Approximate values: calculated results with some random noise added.

The approximate HSE06 with spin–orbit coupling functional places the Ec(In₀.₆₂₅Al₀.₃₇₅As₀.₅Sb₀.₅) - Ec(GaSb) for a GaSb/In₀.₆₂₅Al₀.₃₇₅As₀.₅Sb₀.₅ heterostructure, (001) orientation, at the in-plane lattice constant of InAs at about -0.3 eV.
The Ec(InP) - Ec(In₀.₆₈₇₅Al₀.₂₅Ga₀.₀₆₂₅As) that approximate HSE06 with spin–orbit coupling assigns to an In₀.₆₈₇₅Al₀.₂₅Ga₀.₀₆₂₅As/InP heterostructure, (001) orientation, at the in-plane lattice constant of InP is 0.25 eV.
For reference, the approximate HSE06 with spin–orbit coupling Ec(AlAs₀.₁₈₇₅P₀.₅₆₂₅Sb₀.₂₅) - Ec(Hg₀.₃₁₂₅Zn₀.₄₃₇₅Mg₀.₂₅S) for a Hg₀.₃₁₂₅Zn₀.₄₃₇₅Mg₀.₂₅S/AlAs₀.₁₈₇₅P₀.₅₆₂₅Sb₀.₂₅ heterostructure, (110) orientation, at the in-plane lattice constant of In₀.₅₆₂₅Ga₀.₄₃₇₅P (remark: this method failed a lab check: barrier for electrons) is 0.52 eV.
Note that the approximate HSE06 with spin–orbit coupling Ec(InAs) - Ec(Al₀.₄₃₇₅Ga₀.₅₆₂₅Sb) for a Ga₀.₅₆₂₅Al₀.₄₃₇₅Sb/InAs heterostructure, (001) orientation, at the in-plane lattice constant of GaSb is -1.17 eV.
Estimated Ec(La₀.₅Bi₀.₅Al₀.₅In₀.₅O₃) - Ec(BaTi₀.₅Ge₀.₅O₃) for BaTi0.5Ge0.5O3/La0.5Bi0.5Al0.5In0.5O3 on LSAT(001) (remark: this method failed a lab check: barrier for electrons) (approximate dielectric-dependent hybrid with spin–orbit coupling): about 0.48 eV.
For the Ec(In₀.₁₈₇₅Ga₀.₈₁₂₅As₀.₆₈₇₅P₀.₃₁₂₅) - Ec(Ge) for a Ge/In₀.₁₈₇₅Ga₀.₈₁₂₅As₀.₆₈₇₅P₀.₃₁₂₅ heterostructure, (110) orientation, at the in-plane lattice constant of Ge (remark: this method failed a lab check: barrier for electrons), the approximate HSE06 with spin–orbit coupling value is 0.0 eV.
Evaluating the Ec(Zn₀.₆₂₅Cd₀.₃₇₅S) - Ec(Ge) for a Ge/Cd₀.₃₇₅Zn₀.₆₂₅S heterostructure, (110) orientation, at the in-plane lattice constant of Ge (remark: this method failed a lab check: barrier for electrons) with approximate HSE06 with spin–orbit coupling gives -0.24 eV.
For a β-Al₀.₂₅In₀.₂₅Ga₁.₅O₃/β-Al₀.₇₅In₀.₅Ga₀.₇₅O₃ heterostructure, (2̄01) orientation, at the in-plane lattice constant of β-Ga₂O₃, the Ec(β-Al₀.₇₅In₀.₅Ga₀.₇₅O₃) - Ec(β-Al₀.₂₅In₀.₂₅Ga₁.₅O₃) at the approximate dielectric-dependent hybrid with spin–orbit coupling level of theory is about -0.1 eV.
In approximate HSE06 with spin–orbit coupling, the Ec(GaAs₀.₁₈₇₅P₀.₃₇₅Sb₀.₄₃₇₅) - Ec(Zn₀.₅Cd₀.₅S₀.₈₁₂₅Te₀.₁₈₇₅) associated with a Zn₀.₅Cd₀.₅S₀.₈₁₂₅Te₀.₁₈₇₅/GaAs₀.₁₈₇₅P₀.₃₇₅Sb₀.₄₃₇₅ heterostructure, (110) orientation, at the in-plane lattice constant of Ge (remark: this method failed a lab check: barrier for electrons) is 0.4 eV.
Approximate dielectric-dependent hybrid with spin–orbit coupling Ec(β-Al₀.₂₅In₀.₂₅Ga₁.₅O₃) - Ec(β-Ga₂O₃) for β-Ga2O3/β-Al0.25In0.25Ga1.5O3 on β-Ga2O3(010): -0.23 eV.
Method: approximate HSE06 with spin–orbit coupling; property: Ec(Si₀.₂₅Ge₀.₇₅) - Ec(Si₀.₄₆₈₇₅Ge₀.₅₃₁₂₅); structure: a Ge₀.₅₃₁₂₅Si₀.₄₆₈₇₅/Ge₀.₇₅Si₀.₂₅ heterostructure, (110) orientation, at the in-plane lattice constant of Si₀.₅Ge₀.₅; value: about 0.18 eV.
Result for an InP₀.₄₃₇₅As₀.₅₆₂₅/Al₀.₃₁₂₅In₀.₆₈₇₅P heterostructure, (001) orientation, at the in-plane lattice constant of InP, approximate HSE06 with spin–orbit coupling level, Ec(In₀.₆₈₇₅Al₀.₃₁₂₅P) - Ec(InAs₀.₅₆₂₅P₀.₄₃₇₅): about 0.5 eV.
Going by approximate dielectric-dependent hybrid with spin–orbit coupling, the Ec(β-Al₀.₂₅In₀.₂₅Ga₁.₅O₃) - Ec(β-Al₀.₅Ga₁.₅O₃) for a β-Ga₁.₅Al₀.₅O₃/β-Al₀.₂₅In₀.₂₅Ga₁.₅O₃ heterostructure, (010) orientation, at the in-plane lattice constant of β-Al₀.₂₅In₀.₂₅Ga₁.₅O₃ should be about -0.45 eV.
The approximate HSE06 with spin–orbit coupling functional places the Ec(In₀.₁₈₇₅Al₀.₅₆₂₅Ga₀.₂₅P) - Ec(AlAs) for an AlAs/In₀.₁₈₇₅Al₀.₅₆₂₅Ga₀.₂₅P heterostructure, (001) orientation, at the in-plane lattice constant of GaAs at -0.2 eV.
We consider GaAs/In0.375Ga0.625P on GaAs(001), for which the approximate HSE06 with spin–orbit coupling Ec(In₀.₃₇₅Ga₀.₆₂₅P) - Ec(GaAs) is 0.1 eV.
The approximate dielectric-dependent hybrid with spin–orbit coupling number for the Ec(β-Al₁.₅In₀.₅O₃) - Ec(β-AlGaO₃) of β-AlGaO3/β-Al1.5In0.5O3 on β-Ga2O3(001) is about -0.20 eV.
For reference, the approximate HSE06 with spin–orbit coupling Ec(Hg₀.₂₅Zn₀.₇₅Te) - Ec(CdS₀.₁₈₇₅Se₀.₅Te₀.₃₁₂₅) for a CdS₀.₁₈₇₅Se₀.₅Te₀.₃₁₂₅/Zn₀.₇₅Hg₀.₂₅Te heterostructure, (001) orientation, at the in-plane lattice constant of GaSb is 0.51 eV.
